Output of a DFT surrogate for materials that may not exist (not calculations).

Within ML-r2SCAN, LuLaO$_2$Se (space group P2$_1$/m, no. 11) (temp. 300 K) is found to have a lattice thermal conductivity including grain-boundary scattering (100 nm grains) of 3.91 W/(m·K).
BeAl2SiN4 (space group Pmn21) (at 300 K) was studied in ML-r2SCAN, where its lattice thermal conductivity including grain-boundary scattering (100 nm grains) equals 38.2 W/(m·K).
RhInCl$_3$F$_3$ (space group Pbca, no. 61) (temp. 300 K) was studied in ML-r²SCAN+rVV10, where its lattice thermal conductivity including grain-boundary scattering (100 nm grains) equals 2.05 W/(m·K).
K$_2$Se$_2$ (space group P-62m, no. 189) (temp. 300 K) was studied in ML-r²SCAN+rVV10, where its lattice thermal conductivity including grain-boundary scattering (100 nm grains) equals 0.85 W/(m·K).